Output of a DFT surrogate (not first-principles results).

* CuFeS2 in Pmc21, N on S's site: ML-DD-RSH-CAM (remark: further charges may be stable) transition level above valence band (0/-1) 0.61 eV
* film of PtSn on diamond(110): ML-DFT-r2SCAN interface energy 4.62 J/m²
* monolayer SnSe2 on Zn(10-10): ML-r²SCAN+rVV10 unrelaxed work of separation 0.64 J/m²
* monoclinic Co2Ge3Te3Au2 in P2_1, No. 4: ML-DFT-r2SCAN electronic permittivity by r2SCAN 27.6